Please note that all values here are machine-learned estimates of the indicated method's results, not actual calculations or measurements. Some random noise has been added.

Within the surrogate r2SCAN approximation, the relaxed separation energy per unit area for the interface between Be(0001) and Nb-terminated NbB2(0001) containing 13.7 atoms/nm² of boron (remark: not checked against measurements) takes the value 3.8 J/m^2.
Within surrogate r2SCAN+rVV10, the work of adhesion (energy per area to part the interface into relaxed surfaces, leaving the impurity where the energy is lower) for the Au(111)/SnO2(110) interface with a sheet density of 3.5e14 magnesium atoms per cm² (remark: this method failed a lab check: a work of adhesion's change between two substrates) comes to 1.4 J/m^2.
For V(110) deposited over 2.6 fluorine atoms per square nanometre on Ti5Si3(10-10) (remark: this method has passed no lab check, and failed one on pairs that react), the work of separation after relaxation expected from surrogate r2SCAN+rVV10 is about 4.00 J/m^2.
For the Cu(001)/Ta3N5(110) stack with boron at 8.9 atoms per nm² between the layers (remark: this method failed its lab check), we find the surrogate r2SCAN+rVV10 relaxed separation energy per unit area to be 1.6 J/m^2.
For the work of separation for In(101) on TiSi(001) with chlorine at a dose of 5.9e14 cm^-2 where the two meet (remark: this method has passed no lab check, and failed one on pairs that react), the surrogate r2SCAN+rVV10 value is 0.68 J/m^2.
This section concerns Pd(111)/PtCoO2(11-20) with 1.4e15 fluorine atoms per square centimetre between film and substrate (remark: not checked against measurements), whose relaxed adhesion energy (work per area to split the interface, minimized over which surface keeps the impurity) in surrogate r2SCAN is 2.22 J/m^2.
In the surrogate r2SCAN+rVV10 description of TaSi2(11-21) coated with Al(001), with 1/2 ML of phosphorus at the boundary (remark: this method has passed no lab check, and failed one on pairs that react), the film-substrate work of separation (including relaxation, with the impurity remaining on the surface where it is more stable) is about 1.24 J/m^2.
In the case of Ag(111) on Ti-terminated Ti5Si3(10-11) with chromium at 9.0 atoms per nm² between them (remark: this method has passed no lab check, and failed one on pairs that react), the relaxed film-substrate work of separation from surrogate r2SCAN+rVV10 is 2.6 J/m^2.
Entry for the interface between Cr(110) and KCl(110) containing 1.3e15 oxygen atoms per square centimetre (remark: not checked against measurements): surrogate r2SCAN film-substrate work of separation (including relaxation, with the impurity remaining on the surface where it is more stable) = 0.1 J/m^2.
We consider Cu(001) deposited over boron at 3.4 atoms per nm² on RuB2(110) (remark: this method has passed no lab check, and failed one on pairs that react), for which the surrogate r2SCAN+rVV10 work of separation is 3.71 J/m^2.
As for a film of Mg(0001) on TiB(101) with 1.0e15 atoms/cm² of oxygen at the interface (remark: this method has passed no lab check, and failed one on pairs that react), the work of separation (relaxed separated slabs minus the joined interface, per unit area, with the impurity on its preferred side) with surrogate r2SCAN+rVV10 comes out at 1.10 J/m^2.
The surrogate r2SCAN functional places the work of adhesion (energy per area to part the interface into relaxed surfaces, leaving the impurity where the energy is lower) for Cu(001) on Sr-terminated SrMoO3(001) with 1.0e15 phosphorus atoms per square centimetre trapped beneath the film (remark: not checked against measurements) at 0.8 J/m^2.
Modelling the Ir(111)/corundum-type In2O3(0001) junction incorporating oxygen at 0.31 monolayer coverage (remark: not checked against measurements) with surrogate r2SCAN, one finds that the relaxed work of separation (cost per unit area of detaching the film, with the impurity on the more favourable face) is 0.12 J/m^2.
With the surrogate r2SCAN functional, the interfacial work of separation (both surfaces relaxed, impurity retained by the one that binds it more strongly) for the interface between Pt(111) and Pt-terminated PtCoO2(0001) containing 6.3 nitrogen atoms per square nanometre (remark: not checked against measurements) works out to 2.32 J/m^2.
In surrogate r2SCAN, the relaxed separation work (lower of the values for leaving the impurity on the film or on the substrate) associated with the Pd(111)-on-baddeleyite-type ZrO2(111) interface carrying carbon at 11.1 atoms per nm² (remark: not checked against measurements) is 0.6 J/m^2.
Here the relaxed work of adhesion for the Co(0001)/PdCoO2(01-12) stack with hydrogen at a dose of 7.3e14 cm^-2 between the layers (remark: this method has passed no lab check, and failed one on pairs that react) is given by surrogate r2SCAN+rVV10 as about 2.0 J/m^2.
Going by surrogate r2SCAN+rVV10, the relaxed adhesion energy (work per area to split the interface, minimized over which surface keeps the impurity) for the Ga(010)/WSi2(001) boundary decorated with 2.2e14 atoms/cm² of fluorine (remark: this method has passed no lab check, and failed one on pairs that react) should be 2.1 J/m^2.
